Estimated by a model fitted to DFT

At the surrogate r2SCAN+rVV10 level, FeSe2(010) deposited on orthorhombic perovskite BaTiO3(010) shows a work per unit area to separate the interface into two free surfaces of 0.46 J m-2.

According to surrogate r2SCAN+rVV10, ZrTe(10-10) deposited on PdCoO2(0001) has a work per unit area to separate the interface into two free surfaces of 2.58 J m-2.

At the surrogate r2SCAN+rVV10 level, Cu(100) deposited on GeF2(100) (remark: this method failed a lab check: work of separation) shows a work per unit area to separate the interface into two free surfaces of 0.7 J m-2.

According to surrogate r2SCAN+rVV10, the N-terminated Ti3AlN(111)–Mo(110) interface (remark: this method has passed no lab check, and failed one on pairs that react) has a reversible work per unit area to separate the interface into two free surfaces of 4.55 J m-2.

According to surrogate r2SCAN+rVV10, Nb3Te(111) deposited on t-ZrO2(101) (remark: this method failed a lab check: work of separation) has a work per unit area to separate the interface into two free surfaces of 1.82 J m-2.

According to surrogate r2SCAN+rVV10, Cr(110) deposited on Zr3Al3C5(0001) has a work per unit area to separate the interface into two free surfaces of 2.65 J m-2.

At the surrogate r2SCAN+rVV10 level, I4/mcm TiSb2(101) on P4/nmm ZrS(001) shows a work per unit area to separate the interface into two free surfaces of 0.71 J m-2.

According to surrogate r2SCAN+rVV10, Mg(0001) deposited on PdSi(011) has a work per unit area to separate the interface into two free surfaces of 1.9 J m-2.

According to surrogate r2SCAN+rVV10, β-Co(110) deposited on Cs2TeCl6(111) (remark: this method failed a lab check: work of separation) has a work per unit area to separate the interface into two free surfaces of 1.06 J m-2.

At the surrogate r2SCAN+rVV10 level, rhombohedral GeTe(11-20) deposited on InGaAs2(100) [zincblende (110)] shows a work per unit area to separate the interface into two free surfaces of 0.52 J m-2.

At the surrogate r2SCAN+rVV10 level, Cr3C2(100) deposited on Ti(10-11) shows a work per unit area to separate the interface into two free surfaces of 5.33 J m-2.

According to surrogate r2SCAN+rVV10, ScVO4(100) deposited on CaMg2N2(0001) has a work per unit area to separate the interface into two free surfaces of 0.9 J m-2.

At the surrogate r2SCAN+rVV10 level, VRh3(110) deposited on PrHg(111) shows a work per unit area to separate the interface into two free surfaces of 3.57 J m-2.

At the surrogate r2SCAN+rVV10 level, Pm-3m TiIr3(100) on I4/mmm Ba2PbO4(001) (remark: this method failed a lab check: work of separation) shows a work per unit area to separate the interface into two free surfaces of 2.49 J m-2.

At the surrogate r2SCAN+rVV10 level, ZnAl2O4(110) deposited on CaZrO3(100) shows a work per unit area to separate the interface into two free surfaces of 2.99 J m-2.

According to surrogate r2SCAN+rVV10, Fd-3m LaNi2(111) on F-43m CdTe(111)B (remark: this method failed a lab check: work of separation) has a work per unit area to separate the interface into two free surfaces of 1.99 J m-2.

According to surrogate r2SCAN+rVV10, F-43m ErAuSn(110) on Pm-3m UO3(110) has a work per unit area to separate the interface into two free surfaces of 1.94 J m-2.

According to surrogate r2SCAN+rVV10, the polar orthorhombic hafnia-structured ZrO2(110)–Ni(111) interface (remark: this method failed a lab check: a work of adhesion's change between two substrates) has a reversible work per unit area to separate the interface into two free surfaces of 1.78 J m-2.

According to surrogate r2SCAN+rVV10, YAg(110) deposited on ZrSi2(010) has a work per unit area to separate the interface into two free surfaces of 3.21 J m-2.

At the surrogate r2SCAN+rVV10 level, Re(0001) deposited on CuAl(10-1) shows a work per unit area to separate the interface into two free surfaces of 3.78 J m-2.

At the surrogate r2SCAN+rVV10 level, Cu6Sn5(001) deposited on CuAu3(110) shows a work per unit area to separate the interface into two free surfaces of 2.43 J m-2.

At the surrogate r2SCAN+rVV10 level, the zinc blende-structured BN(110)–Sr(001) interface (remark: this method failed its lab check) shows a reversible work per unit area to separate the interface into two free surfaces of 1.23 J m-2.

At the surrogate r2SCAN+rVV10 level, Pm-3m TbZn(100) on Pm-3m TbMg(100) shows a work per unit area to separate the interface into two free surfaces of 2.46 J m-2.

At the surrogate r2SCAN+rVV10 level, ZrSiO4(110) deposited on KH(110) shows a work per unit area to separate the interface into two free surfaces of 0.39 J m-2.